Machine-learning estimates, not calculations

1. Pm-3m RbGeI3(110) on P21/m TiS3(10-1): ML-predicted r²SCAN+rVV10 ideal work of separation (W_sep) 0.2 J/m^2
2. niobium nitride (100) (Fm-3m) with a gold(110) (Fm-3m) overlayer: ML-predicted r²SCAN+rVV10 ideal work of separation (W_sep) 1.77 J/m^2
3. Pt3Si(10-1) (C2/m) with a cobalt aluminide (110) (Pm-3m) overlayer: ML-predicted r²SCAN+rVV10 ideal work of separation (W_sep) 3.73 J/m^2
4. tantalum ditelluride (20-1) (C2/m) with a V3Ge(111) (Pm-3n) overlayer: ML-predicted r²SCAN+rVV10 ideal work of separation (W_sep) 2.23 J/m^2
5. indium phosphide (100) (F-43m) with a silicon diselenide (110) (Ibam) overlayer: ML-predicted r²SCAN+rVV10 ideal work of separation (W_sep) 0.35 J/m^2
6. Ga7Te10(01-12) (R32) with a boron(01-12) (R-3m) overlayer: ML-predicted r²SCAN+rVV10 ideal work of separation (W_sep) 1.67 J/m^2
7. Pm-3m NdCd(110) on I4/mmm Bi2O2Se(103): ML-predicted r²SCAN+rVV10 (remark: this method failed a lab check: work of separation) ideal work of separation (W_sep) 2.27 J/m^2
8. Pt3Sn(111) bonded to diniobium carbide (01−11): ML-predicted r²SCAN+rVV10 (remark: this method has passed no lab check, and failed one on pairs that react) separation work 3.46 J/m^2
9. In6WO12(0001) (R-3) with a Ba3P2O8(0001) (R-3m) overlayer: ML-predicted r²SCAN+rVV10 ideal work of separation (W_sep) 0.47 J/m^2
10. barium telluride (100) (Fm-3m) with a molybdenum disilicide (001) (I4/mmm) overlayer: ML-predicted r²SCAN+rVV10 (remark: this method failed a lab check: work of separation) ideal work of separation (W_sep) 0.85 J/m^2
11. silver(111) (Fm-3m) with a Hf3AlN(001) (Cmcm) overlayer: ML-predicted r²SCAN+rVV10 ideal work of separation (W_sep) 2.46 J/m^2
12. Ti5Al2C3(0001) (R-3m) with a niobium arsenide (101) (I41md) overlayer: ML-predicted r²SCAN+rVV10 ideal work of separation (W_sep) 3.68 J/m^2
13. P63/mmc AuSn(10-11) on Pm-3m ZrRu(110): ML-predicted r²SCAN+rVV10 ideal work of separation (W_sep) 2.85 J/m^2
14. YRh2(100) (Fd-3m) with a V3Sb(100) (Pm-3n) overlayer: ML-predicted r²SCAN+rVV10 ideal work of separation (W_sep) 4.02 J/m^2
15. antimony(0001) bonded to hafnium monosilicide (111): ML-predicted r²SCAN+rVV10 (remark: this method has passed no lab check, and failed one on pairs that react) separation work 1.08 J/m^2
16. scandium aluminate (100) (Pnma) with a niobium-germanium(110) (Pm-3n) overlayer: ML-predicted r²SCAN+rVV10 (remark: this method failed a lab check: work of separation) ideal work of separation (W_sep) 2.33 J/m^2